# Estimates from a network trained on simulations for known or invented materials (not calculations)

## H36 Ir9 Ra9 Si5 (space group R3)
ML-r2SCAN meta-GGA results
single-crystal elastic constant C44: 20.7 GPa

## Ir3 Ni2 Te5 Zr5 (space group P1)
ML-r2SCAN meta-GGA results
single-crystal elastic constant C44: 53.7 GPa

## B4 Ta1 W3 (space group Pmm2)
ML-r2SCAN meta-GGA results
single-crystal elastic constant C44: 230.6 GPa

## Bi2 Ge1 Se4 (space group Cmmm)
ML-r²SCAN+rVV10 results
single-crystal elastic constant C44: 18.1 GPa

## As1 Ge3 Ni3 O15 Ta2 (space group P1)
ML-r²SCAN+U results
single-crystal elastic constant C44: 69.4 GPa

## Sc3CoIn5 (space group P-62m)
ML-r2SCAN meta-GGA results
single-crystal elastic constant C44: 57.9 GPa

## Ca3IrZn3 (space group C2/m)
ML-r2SCAN meta-GGA results
single-crystal elastic constant C44: 26.7 GPa

## Hf8 Se19 Th2 Y2 (space group R$\bar{3}$m)
ML-r2SCAN meta-GGA results
single-crystal elastic constant C44: 34.7 GPa

## HfMg3Al2Co4 (space group P4/mmm)
ML-r2SCAN meta-GGA results
single-crystal elastic constant C44: 81.6 GPa

## F2 H4 N2 O6 Pb2 S2 (space group C2/c)
ML-r²SCAN+rVV10 results
single-crystal elastic constant C44: 15.3 GPa

## La1 S6 V3 (space group C2/m)
ML-r2SCAN meta-GGA results
single-crystal elastic constant C44: 38.8 GPa

## Ca1 La1 Si1 (space group P$\bar{6}$2m)
ML-r2SCAN meta-GGA results
single-crystal elastic constant C44: 32.8 GPa

## As3 C4 Hf2 (space group P6$_3$/mmc)
ML-r2SCAN meta-GGA results
single-crystal elastic constant C44: 31.9 GPa

## K4Mn3F10 (space group I4/mmm)
ML-r²SCAN+U results
single-crystal elastic constant C44: 21.1 GPa

## In7 Ni4 Sc3 (space group C2/m)
ML-r2SCAN meta-GGA results
single-crystal elastic constant C44: 44.3 GPa

## Ag1 Ca1 Ge1 Sc2 (space group P4/nmm)
ML-r2SCAN meta-GGA results
single-crystal elastic constant C44: 33.4 GPa

## Pt1 Yb1 (space group Pm$\bar{3}$m)
ML-r2SCAN meta-GGA results
single-crystal elastic constant C44: 43.6 GPa

## Ge1 In1 Sm1 (space group P6$_3$mc)
ML-r2SCAN meta-GGA results
single-crystal elastic constant C44: 49.1 GPa

## Ag3 Au1 Ca4 In1 (space group I4/m)
ML-r2SCAN meta-GGA results
single-crystal elastic constant C44: 22.0 GPa

## Br4 Ge1 Pt1 (space group P$\bar{1}$)
ML-r²SCAN+rVV10 results
single-crystal elastic constant C44: 8.0 GPa

## Sr2CuF6 (space group I4/mmm)
ML-r2SCAN meta-GGA results
single-crystal elastic constant C44: 24.3 GPa

## Ba1 Ge1 In2 Pd4 (space group R$\bar{3}$m)
ML-r2SCAN meta-GGA results
single-crystal elastic constant C44: 19.3 GPa

## Bi3 In4 Ti2 (space group P$\bar{1}$)
ML-r²SCAN+rVV10 results
single-crystal elastic constant C44: 24.6 GPa

## Ba3 O13 P4 (space group P$\bar{1}$)
ML-r2SCAN meta-GGA results
single-crystal elastic constant C44: 24.4 GPa

## Y5RhPd4 (space group P4/mmm)
ML-r2SCAN meta-GGA results
single-crystal elastic constant C44: 32.1 GPa

## Al1 Ga1 O9 Sc2 Zn3 (space group Cc)
ML-r2SCAN meta-GGA results
single-crystal elastic constant C44: 66.4 GPa

## Cr1 P1 (space group Pnma)
ML-r2SCAN meta-GGA results
single-crystal elastic constant C44: 120.8 GPa

## Bi6 Ge1 Se10 (space group R$\bar{3}$m)
ML-r²SCAN+rVV10 results
single-crystal elastic constant C44: 19.1 GPa

## Ca3 Hf1 Mn2 O9 (space group P$\bar{3}$m1)
ML-r²SCAN+U results
single-crystal elastic constant C44: 110.0 GPa

## Li2RhAu (space group R-3)
ML-r2SCAN meta-GGA results
single-crystal elastic constant C44: 32.8 GPa

## Cu1 Si1 Sr1 Ta2 (space group P4/nmm)
ML-r2SCAN meta-GGA results
single-crystal elastic constant C44: 40.6 GPa

## C3 Po1 Ti4 (space group Pm$\bar{3}$m)
ML-r2SCAN meta-GGA results
single-crystal elastic constant C44: 101.1 GPa